Estimates, from a fitted model

For each compound: ML-estimated band gap [eV]; ML-estimated thermal conductivity κ [W/m·K]; ML-estimated modulus of compression [gigapascals]; ML-estimated mean atomic volume [Å³ per atom]
RbBiTe2 | 0.58 0.68 28 38.0
Cs2AgBi0.14Sb0.86Br6 | 2.14 0.37 23 35.8
CaNa2SiS4 | 4.21 1.7 36 21.7
Hg3SbSe4Br | 2.02 0.35 27 27.8
Ge0.68Si0.32Ta4S8 | 0.43 1.9 90 18.96
KGaIr2O6 | 0.61 4.2 130 12.93
GdB0.99La0.01P2O8 | 7.49 4.2 100 11.61
CdTeCl | 2.26 0.75 29 28.7
ordered WTe0.5Se1.5 | 1.43 15 50 21.6
RbHgSb0.6Bi0.4Se3 | 1.46 0.29 22 30.8
ScBaRbS3 | 3.05 1.5 43 26.9
Lu0.43Nd0.57VO4 | 3.56 6.2 130 13.79
ZnK2Ge3Se8 (P212121, orthorhombic) | 2.28 0.8 20 28.1
KTe2 | 0.95 0.8 15 37.9
Cs1.96Na0.04Al2N2O7 | 4.27 1.4 32 17.77
AgInP1.9As0.1Se6 | 1.69 1.4 32 24.4
NbRb2NaS4 | 3.04 0.9 18 29.8
Cu0.02Tl3.98P2S7 | 2.32 0.55 20 26.5
Dy0.05Lu0.95PO4 | 8.56 7.6 170 11.61
Ba0.77Eu0.23O3Ti | 3.02 2.4 130 12.74
In1.8Ga0.2CuS4 | 1.37 2.1 68 21.0
KEu2O10P3 | 2.96 2.2 52 14.49
Nd8P2S15 | 2.42 1.0 69 22.8
In2FeS3.49Se0.51 | 1.29 2.1 52 22.6
CoSO2 | 2.82 4.8 75 12.93
BaRh2(SO3)4 | 2.36 3.1 45 14.07
RbSnSb | 0.50 1.2 24 38.2
TaCl3.25Br0.75 | 1.87 1.2 19 25.8
LiNbSe2O7 | 3.80 1.7 39 13.43
GaAs0.27P0.73 | 2.12 25 80 20.9
Os3Zn2O8 | 0.25 4.9 180 11.14
Na3Bi0.25As0.75 | 0.63 1.2 24 26.6